According to ML-r2SCAN+rVV10, the monoclinic RhZrTe4(10-1) surface [C2/m] has a work function of 5.12 eV. At the ML model of a dielectric-dependent hybrid + spin-orbit coupling level, Ba0.5Ca0.5Sn0.5Ti0.5O3/BiAlO3 on La0.5Y0.5LuO3(001) (remark: this method failed a lab check) shows a hole barrier from the first layer into the second of -0.79 eV. At the ML-r2SCAN+rVV10 level, non-crystalline yttrium silicon oxide (Si/(Y+Si) = 0.2) (remark: a learned potential made the glass) shows a density of 4.74 g/cm³. According to ML-DFT-HSE06, monoclinic SrZn(BO3)F [Cm] has an electronic permittivity of 2.64.